These calculated values have been blurred a little, so none is exact

approximate HSE06 gives an oxygen vacancy next to an oxygen vacancy in argutite (germanium oxide) (remark: v_O–v_O(+4) may not be converged) an E_bind ((V_O-V_O)•••• formed from V_O•• + V_O••, energy cost of separating the pair) of -0.59 eV. approximate HSE06 gives a monovacancy next to a substitutional tin dopant in diamond cubic silicon (#227) (remark: at or just beyond a band edge in HSE06) a (+/2+) charge transition level above the VBM of 0 eV. approximate r2SCAN predicts that P migration by the interstitial mechanism in HfO2 (P21/c) (monoclinic, charge +5) has an Em in the (1 0 0) plane of 1.98 eV. approximate HSE06 gives Na on Zn's site next to interstitial Zn in wurtzite ZnO (P63mc) (remark: Na_Zn–Zn_i(+1) has rearranged away from the named sites; a level of Na_Zn may be missing) an E_bind ((Na_Zn-Zn_i)• formed from Na_Zn′ + Zn_i••, energy cost of separating the pair) of 2.43 eV. approximate HSE06 predicts that antisite zinc on the gallium sublattice next to a magnesium-on-zinc substitution in IGZO (InGaZnO4) (#10) (ordered alloy) has a (−/0) charge transition level below the CBM of 2.47 eV. approximate r2SCAN gives antimony hopping between interstitial positions in yttrium oxyfluoride (YOF) (#166) (rhombohedral, 1- charge state) (remark: In r2SCAN the search met a form with two or more host atoms on other elements' sites, 1.8 eV under the path's top) an Em in the (0 0 1) plane of 2.06 eV. approximate r2SCAN predicts that aluminum hopping between interstitial positions in indium(III) phosphide (InP) (#216) (zinc-blende, 1+ charge state) has a migration energy (Em) for three-dimensional transport of 1.31 eV. approximate HSE06 gives an oxygen vacancy next to a carbon-on-oxygen substitution in ordered Hf0.5Zr0.5O2 (#7) (ordered alloy) (remark: the host may rearrange around C_O–v_O(+6); C_O–v_O(+6) may not be converged; the host may rearrange around C_O(+4)) an E_bind ((C_O-V_O)•••••• formed from C_O•••• + V_O••, energy cost of separating the pair) of -0.84 eV. approximate HSE06 gives a zirconium-on-lanthanum substitution next to a strontium-on-lanthanum substitution in hexagonal lanthanum(III) oxide (#164) (remark: the host may rearrange around Sr_La–Zr_La(-1); a level of Zr_La(0) may be missing) an E_bind ((Sr_La-Zr_La)′ formed from Sr_La′ + Zr_La×, energy cost of separating the pair) of -0.07 eV. approximate HSE06 gives an aluminum vacancy in theta-aluminium oxide (#12) a (−/0) charge transition level above the VBM of 1.04 eV. approximate HSE06 gives an indium vacancy next to a silicon-on-gallium substitution in CuAu-type In0.5Ga0.5As (ordered alloy) (remark: Si_Ga–v_In(-1) can rearrange into a lower defect; Si_Ga–v_In(-2) can rearrange into a lower defect; Si_Ga–v_In can rearrange into a lower defect) a (2−/−) charge transition level above the VBM of -0.2 eV. approximate HSE06 predicts that interstitial hydrogen next to an oxygen-on-selenium substitution in 2H-tungsten diselenide (#194) has an E_bind ((O_Se-H_i)× formed from O_Se× + H_i×, energy cost of separating the pair) of 0.21 eV. approximate r2SCAN predicts that Cl migration by the interstitial mechanism in BN (F-43m) (zinc-blende, charge -1) (remark: The final single points moved r2SCAN's barrier by +0.13 eV, so it depends on the k-points, or on which electronic state a run finds; At the highest saddle the closed shell isn't the lowest electronic state; If the spin changes on the way, to 2 unpaired electrons, the barrier in r2SCAN in the smaller cell could be as low as 2.69 eV) has a migration energy (Em) for three-dimensional transport of 2.49 eV. approximate HSE06 gives As on Ga's site next to S on As's site in zinc-blende GaAs (F-43m) an E_bind ((As_Ga-S_As)• formed from As_Ga× + S_As•, energy cost of separating the pair) of 1.07 eV. approximate HSE06 gives a tin-on-indium substitution next to a carbon-on-oxygen substitution in bixbyite indium sesquioxide (#206) (remark: C_O–Sn_In(+5) may not be converged; the host may rearrange around C_O(+4)) an E_bind ((C_O-Sn_In)••••• formed from C_O•••• + Sn_In•, energy cost of separating the pair) of -0.31 eV. approximate HSE06 predicts that B on Si's site next to Ge on Si's site in 4H-SiC (P63mc) has an E_bind ((B_Si-Ge_Si)′ formed from B_Si′ + Ge_Si×, energy cost of separating the pair) of -0.21 eV. approximate HSE06 gives an arsenic-on-silicon substitution next to an arsenic-on-silicon substitution in low quartz (silicon dioxide) (remark: the host may rearrange around As_Si–As_Si(0)) an E_bind (EF at midgap, energy cost of separating the pair) of 0.74 eV. approximate HSE06 gives a germanium vacancy next to a phosphorus-on-germanium substitution in zinc-blende Si0.5Ge0.5 (#216) (ordered alloy) (remark: P_Ge–v_Ge(+1) can rearrange into a lower defect; P_Ge–v_Ge(0) can rearrange into a lower defect; P_Ge–v_Ge can rearrange into a lower defect) a (0/+) charge transition level above the VBM of 0.82 eV. approximate r2SCAN predicts that sulfur hopping between interstitial positions in carbon (C) (#227) (diamond-cubic, neutral charge state) has a migration energy (Em) for three-dimensional transport of 4.08 eV. approximate HSE06 gives a nitrogen-on-oxygen substitution in cubic yttrium(III) oxide (#206) a (−/0) charge transition level below the CBM of 2.97 eV. approximate HSE06 gives a titanium-on-zirconium substitution in monoclinic zirconium oxide a (2−/−) charge transition level above the VBM of 5.49 eV. approximate HSE06 predicts that interstitial hydrogen next to a titanium vacancy in rutile (titania) (remark: sensitive to the host's soft mode; the host may rearrange around v_Ti–H_i(+1); the host may rearrange around v_Ti(0)) has an E_bind ((V_Ti-H_i)• formed from V_Ti× + H_i•, energy cost of separating the pair) of 0.36 eV. approximate HSE06 gives an aluminum vacancy next to a magnesium-on-aluminum substitution in 2H-aluminum nitride (remark: Mg_Al–v_Al(+2) can rearrange into a lower defect; the host may rearrange around Mg_Al–v_Al(+2); Mg_Al–v_Al can rearrange into a lower defect) a (0/2+) charge transition level above the VBM of 0.48 eV. approximate HSE06 predicts that a fluorine-on-nitrogen substitution next to an aluminum-on-gallium substitution in wurtzite gallium(III) nitride has an E_bind ((Al_Ga-F_N)•• formed from Al_Ga× + F_N••, energy cost of separating the pair) of -0.22 eV.